Predictions of a model fitted to DFT (not first-principles results):

When monolayer PtS2 on Cd(0001) is calculated with ML-r2SCAN+rVV10 with HSE06 band edges (remark: this method failed a lab check), the n-type barrier height is 0.62 eV.
We ran ML-r2SCAN on the (010) surface of Ba₂C₅N₈ (Pmn2₁) (from the bulk band edges) and found that its ionization potential (IP) is 5.63 eV.
When Ta(110) on BaO-ended BaZrO3(001) (cubic perovskite structure) is calculated with ML-r2SCAN+rVV10 with HSE06 band edges, the n-type barrier height is 0.45 eV.
We ran ML-HSE06 on the (010) surface of Cr₂NiCsO₈ (P1̄) (from the bulk band edges) and found that its ionization potential (IP) is 7.94 eV.
We ran ML-r2SCAN+rVV10 on monolayer MoTe2 on Ag(100) and found that its unrelaxed W_sep is 0.79 J/m^2.
When InSc₃Nd₂Ge₅ (P31m) is calculated with ML-r2SCAN (remark: 4f levels left out), the predicted E_g is 0.00 eV.
We ran ML-r2SCAN+rVV10 with HSE06 band edges on P213 RhSi(111) on R-3m RbNdSe2(0001) (remark: this method failed a lab check; 4f levels left out) and found that its n-type barrier height is 2.47 eV.
We ran ML-r2SCAN on Ba3Ca2Ge2O9 (Fddd) and found that its electron effective mass is 0.44 mₑ.